Neural-network predictions (not calculations).

Task: estimate the ML-hybrid DFT (HSE06) result for Cr7FeF12 in R-3, No. 148.
Answer: predicted band gap 1.67 eV

Q: What does ML-hybrid DFT (HSE06) give for Li5ErMo4O16 in I41/a, No. 88 (remark: 4f levels left out)?
A: The predicted band gap is 5.25 eV.

Task: estimate the ML-hybrid DFT (HSE06) result for dizinc titanate in C2/m, No. 12.
Answer: predicted band gap 3.83 eV

Task: estimate the ML-hybrid DFT (HSE06) result for YNiRuSi2 in I-4m2, No. 119.
Answer: predicted band gap 0.00 eV

Task: estimate the ML-hybrid DFT (HSE06) result for Ba3Cd2O5 in P21/c.
Answer: predicted band gap 2.65 eV

Task: estimate the ML-hybrid DFT (HSE06) result for In3Ge3Te5 in P1, No. 1.
Answer: predicted band gap 0.10 eV

Task: estimate the ML-hybrid DFT (HSE06) result for C10H20N6NiO8S2 in P-1.
Answer: predicted band gap 3.88 eV

Q: What does ML-hybrid DFT (HSE06) give for Ca6ZrTi2Co3O15 in P21/m, No. 11?
A: The predicted band gap is 3.17 eV.

Q: What does ML-hybrid DFT (HSE06) give for FrAuCl3 in I4/mmm, No. 139?
A: The predicted band gap is 1.07 eV.

Task: estimate the ML-hybrid DFT (HSE06) result for Ni6In2N in P4/mmm, No. 123.
Answer: predicted band gap 0.00 eV

Task: estimate the ML-hybrid DFT (HSE06) result for C13H10N4O in C2/c, No. 15.
Answer: predicted band gap 3.48 eV

Task: estimate the ML-HSEsol result for Ag16In16TeO16S15 in P2, No. 3.
Answer: predicted band gap 0.89 eV